Task: estimate the ML-r2SCAN+rVV10 result for C14H30N2O14 in #2.
Answer: CBM effective mass 8.1 m₀

Q: What does ML-r²SCAN give for BaSr3Ti4Ga8O24 in P1?
A: The CBM effective mass is 4.3 m₀.

Task: estimate the ML-r²SCAN result for Zn12Si3TeSe18 in P21.
Answer: CBM effective mass 0.28 m₀

Q: What does ML-r²SCAN give for Sc2ZnPtO6 in #146?
A: The CBM effective mass is 2.04 m₀.

Task: estimate the ML-r2SCAN+rVV10 result for CsNaPuCl6 in #163.
Answer: CBM effective mass 43 m₀

Q: What does ML-r2SCAN+rVV10 give for Tl2ZrS3 in #2?
A: The CBM effective mass is 1.02 m₀.

Task: estimate the ML-r²SCAN result for BaVO2(SeO3)F in Pm.
Answer: CBM effective mass 4.4 m₀

Q: What does ML-r²SCAN give for Cs8K4Gd2Bi4O15 in #2?
A: The CBM effective mass is 1.46 m₀.

Q: What does ML-r2SCAN+rVV10 give for C13H16I2N4O in P-1?
A: The CBM effective mass is 5.7 m₀.

Q: What does ML-r2SCAN, without spin-orbit coupling, over all directions give for Cu3Ge2Al9O18 in #2?
A: The CBM effective mass is 1.19 m₀.

Q: What does ML-r2SCAN+rVV10 give for Cd2SnAs4 in #62?
A: The CBM effective mass is 0.177 m₀.

Q: What does ML-r2SCAN+rVV10 give for Rb2Y2ZrS6 in #12?
A: The CBM effective mass is 0.79 m₀.

Q: What does ML-r²SCAN give for Ac(WO4)Br in C2/m?
A: The CBM effective mass is 1.80 m₀.

Task: estimate the ML-r²SCAN result for K2Re3Se6 in #15.
Answer: CBM effective mass 1.76 m₀

Q: What does ML-r²SCAN give for ZnSO3 in #181?
A: The CBM effective mass is 1.27 m₀.

Task: estimate the ML-r2SCAN+rVV10 result for AgSrBr3 in #162.
Answer: CBM effective mass 0.36 m₀

Q: What does ML-r2SCAN+rVV10 give for CoTeCl in C2/m?
A: The CBM effective mass is 0.87 m₀.

Q: What does ML-r²SCAN give for CaAgF6 in #2?
A: The CBM effective mass is 8.6 m₀.

Task: estimate the ML-r2SCAN+rVV10 result for RbGe4BSe10 in #82.
Answer: CBM effective mass 0.90 m₀

Task: estimate the ML-r2SCAN+U result for TiTaV2O5N in #1.
Answer: CBM effective mass 4.2 m₀

Task: estimate the ML-r²SCAN result for LiURuO6 in #163.
Answer: CBM effective mass 6.0 m₀

Q: What does ML-r²SCAN give for TmNbO4 in C2/c?
A: The CBM effective mass is 2.06 m₀.

Task: estimate the ML-r²SCAN result for Ca2AlAsO6 in P21/c.
Answer: CBM effective mass 0.50 m₀

Task: estimate the ML-r²SCAN result for Tl4Si2S5 in #2.
Answer: CBM effective mass 0.61 m₀

Q: What does ML-r²SCAN give for Mg2TiInClO6 in #1?
A: The CBM effective mass is 2.8 m₀.

Task: estimate the ML-r2SCAN+rVV10 result for Rb2MnBrCl5 in #107.
Answer: CBM effective mass 1.25 m₀

Q: What does ML-r2SCAN+rVV10 give for N17H8Br2Cl4O2 in #2?
A: The CBM effective mass is 11.0 m₀.

Q: What does ML-r2SCAN+rVV10 give for C14H13ClN2O3 in #2?
A: The CBM effective mass is 7.6 m₀.

Q: What does ML-r²SCAN give for ordered OsGe0.5Si0.5 in #4?
A: The CBM effective mass is 1.60 m₀.

Q: What does ML-r²SCAN give for CsIO3 in #160?
A: The CBM effective mass is 0.66 m₀.

Task: estimate the ML-r2SCAN+rVV10 result for Li2MgSe2 in #137.
Answer: CBM effective mass 0.30 m₀

Task: estimate the ML-r2SCAN+rVV10 result for Be13H14N2O2 in #2.
Answer: CBM effective mass 1.45 m₀